Surrogate-model predictions for known or invented materials (not first-principles results).

Cr(110) coating on RuB2(210) (ruthenium diboride type) | ML-r²SCAN+rVV10 (remark: this method failed a lab check) | work of separation 4.18 J m⁻²
Ti4WN4 [I4/m], neutral N vacancy, N-rich | ML-DFT (r2SCAN) | formation energy E_f 3.24 eV
C8H12O5 [#2], vacancy-mediated C self-diffusion, ion charge: 2, path: the easiest | ML-r²SCAN on a learned potential's paths | diffusion barrier 1.01 eV
ordered KTa0.5Nb0.5O3 [#38], (011)-oriented surface | ML-DFT (r2SCAN) | valence band maximum below the vacuum level 5.71 eV
F-43m YNiSb(110) on F-43m GaAs(111)A, fit 3 | ML-r²SCAN+rVV10 (remark: this method failed a lab check) | work of separation 1.51 J m⁻²
monolayer InSe on Tl(0001) | ML-r²SCAN+rVV10 | unrelaxed separation energy per unit area 0.40 J m⁻²
WSi2 on GaSb(001) | ML-DFT (r2SCAN) | interfacial energy 1.96 J m⁻²
ordered Zr3Sc2Sn1.6Ge2.4 [#12] | ML-DFT (r2SCAN) | formation energy from the elements -0.84 eV atom⁻¹
trigonal Zr5Te6(11-20) deposited on tetragonal BaSe3(001) | ML-r²SCAN+rVV10 (remark: this method failed a lab check) | work of separation 1.64 J m⁻²
AsBa4LaTe4 [#25], (100)-oriented surface | ML-r²SCAN+rVV10 | valence band maximum below the vacuum level 3.98 eV
CaHfTi3SiO11 [P63] | ML-HSEsol | predicted bandgap 4.68 eV
monolayer Sb2Te3 on Os(10-10) | ML-r²SCAN+rVV10 with HSE06 band edges (remark: this method failed a lab check) | Φ_Bn -0.06 eV
C14H16N8O4Pt [#2] | ML-r²SCAN+rVV10 | shear modulus μ 5.9 GPa
a-Pb39.7Mg15.4O24.2N20.6 | ML-DFT (r2SCAN) (remark: a learned potential made the glass) | low-frequency dielectric constant 19.5
hexagonal AlB2(10-12) deposited on monoclinic ScTaO4(010) | ML-r²SCAN+rVV10 (remark: this method failed a lab check) | work of separation 1.31 J m⁻²
KLa5ScPt2Au2 [P3m1], (01-12) surface | ML-r²SCAN+rVV10 | workfunction 2.77 eV
monolayer MoSi2N4 on Ga(010) | ML-r²SCAN+rVV10 | unrelaxed separation energy per unit area 0.25 J m⁻²
ordered Ba0.25Ca0.75Ga2Se4 [#125], Se-on-Ga antisite defect (Se(Ga)) | ML-r²SCAN+rVV10 with HSE06 band edges (remark: further charges may be stable) | (0/1-) acceptor level above the valence band 1.21 eV
Sr3Rh4Sn4 [I-43m] | ML-hybrid DFT (HSE06) | predicted bandgap 0.00 eV
GaMnNaO4 [#59] | ML-DFT (r2SCAN) | shear modulus μ 53 GPa
Ti2ICl5 [Amm2] | ML-r²SCAN+U+rVV10 and HSE06 | ε_s 5.96
AuGe2NaSr [#107] | ML-DFT (r2SCAN) | predicted bandgap 0.00 eV
As4BeGe2Mg [#82], As vacancy (V(As)) | ML-hybrid DFT (HSE06) (remark: further charges may be stable) | (1+/0) donor level above the valence band 0.20 eV
Pd(001) on Sr-ended SrSnO3(010) (orthorhombic perovskite structure) | ML-r²SCAN+rVV10 with HSE06 band edges | Φ_Bn 1.00 eV
cubic BaZrO3(110) deposited on orthorhombic LaCrO3(100) | ML-r²SCAN+rVV10 (remark: this method failed a lab check) | work of separation 3.35 J m⁻²
Nb5Sb4 [I4/m], Nb migration by the vacancy mechanism, path: the easiest | ML-r²SCAN on a learned potential's paths | diffusion barrier 2.41 eV
Sn2TeS [P21/m], (001) surface | ML-r²SCAN+rVV10 | valence band maximum below the vacuum level 4.44 eV
LaN [#225], substitutional Zr on the La site (Zr(La)) | ML-DD-RSH-CAM (remark: further charges may be stable) | (0/1-) acceptor level above the valence band 1.22 eV
brownmillerite AlCa2FeO5 | ML-hybrid DFT (HSE06) | ε_inf 3.71
Ge2ScZr [#38] | ML-DFT (r2SCAN) | electrical resistivity at 300 K 29.3 μΩ-cm
HfSn gate electrode on a-Al2O3, with 2 interfacial O atoms per nm² | ML-DFT (r2SCAN) (remark: a learned potential made the glass) | unrelaxed interfacial separation energy per unit area 2.04 J m⁻²
Ti(Zr) alloy at 800 K | ML-DFT (r2SCAN) | free energy of solute segregation to grain boundaries -0.16 eV